{"formula": "trigonal SrZn2As2", "sg": "P3m1, No. 156", "xc": "ML-r²SCAN+rVV10 and r²SCAN", "IR intensity of the most intense mode [km/mol]": 691}
{"formula": "orthorhombic Al2GeO4", "sg": "Ama2, No. 40", "xc": "ML-r2SCAN", "IR intensity of the most intense mode [km/mol]": 968}
{"formula": "Mg14Mn2NbTcO19", "sg": "Pmmm", "xc": "ML-r²SCAN+U and HSE06", "IR intensity of the most intense mode [km/mol]": 3866}
{"formula": "tetragonal MgHgTe2", "sg": "P-4m2, No. 115", "xc": "ML-r²SCAN+rVV10 and r²SCAN", "IR intensity of the most intense mode [km/mol]": 349}
{"formula": "rhombohedral Y10Te6O9", "sg": "R-3c, No. 167", "xc": "ML-r2SCAN", "IR intensity of the most intense mode [km/mol]": 5607}
{"formula": "CaMnTeO6", "sg": "P312", "xc": "ML-r²SCAN+U and HSE06", "IR intensity of the most intense mode [km/mol]": 2775}
{"formula": "tetragonal Mg3BeSe4", "sg": "I-42m, No. 121", "xc": "ML-r2SCAN", "IR intensity of the most intense mode [km/mol]": 997}
{"formula": "LiMgCoF6", "sg": "P42nm", "xc": "ML-r²SCAN+U and HSE06", "IR intensity of the most intense mode [km/mol]": 664}
{"formula": "CsRbAc2Se4", "sg": "R-3m", "xc": "ML-r2SCAN", "IR intensity of the most intense mode [km/mol]": 724}
{"formula": "tetragonal Ba2SrTi2O7", "sg": "I4/mmm, No. 139", "xc": "ML-r2SCAN", "IR intensity of the most intense mode [km/mol]": 6782}
{"formula": "cubic La3Ga5O12 (lanthanum gallium garnet)", "sg": "Ia-3d, No. 230", "xc": "ML-r2SCAN", "IR intensity of the most intense mode [km/mol]": 3675}
{"formula": "Ca4H6BrF", "sg": "C2", "xc": "ML-r²SCAN+rVV10 and r²SCAN", "IR intensity of the most intense mode [km/mol]": 4076}